Approximate values from a learned model (not simulated directly)

formula & space group & system & theory & surface energy [J/m2] \\
\hline
rhombohedral N2 Rh1 Y1 & R-3m & (11-20) face & ML-r2SCAN meta-GGA & 1.9 \\
Co2OsSi4 & I41/a & (001) surface & ML-r2SCAN meta-GGA & 2.1 \\
tetragonal O32 Pd23 Pt1 Sr8 & I-4m2 & (100) face & ML-r2SCAN meta-GGA & 1.8 \\
orthorhombic Ge1 In1 Ni3 S2 & Cmmm & (151) face & ML-r2SCAN+rVV10 & 0.9 \\
RhPtGe4 & P4/mmm & (101) surface & ML-r2SCAN meta-GGA & 0.8 \\
orthorhombic Ga2 Mg3 & Immm & (110) face & ML-DFT (PBEsol) & 0.7 \\
monoclinic Be6 Hf4 N12 Ti1 Zr1 & C2/m & (111) face & ML-r2SCAN meta-GGA & 1.5 \\
orthorhombic Mn1 O4 Pd1 & Cmmm & (081) face & ML-r2SCAN meta-GGA & 1.4 \\
ScMnZnGaN4 & I-4 & (102) surface & ML-r2SCAN meta-GGA & 1.5 \\
orthorhombic Al1 F5 Na2 & Cmcm & (110) face & ML-r2SCAN meta-GGA & 0.4 \\
orthorhombic Am2 N4 U1 & Pbam & (211) face & ML-r2SCAN meta-GGA & 1.3 \\
hexagonal C12 Mn5 Zr7 & P-62m & (10-10) face & ML-r2SCAN meta-GGA & 2.2 \\
MoFeB & P-62m & (21-31) surface & ML-r2SCAN meta-GGA & 3.2 \\
rhombohedral Ca3 Ru1 Sr7 Zn1 & R3m & (0001) face & ML-r2SCAN meta-GGA & 0.4 \\
orthorhombic Al2 Mg1 O1 Te3 & Aem2 & (111) face & ML-r2SCAN+rVV10 & 0.5 \\
monoclinic As1 Au1 Cs2 Rb2 & C2 & (100) face & ML-r2SCAN+rVV10 & 0.2 \\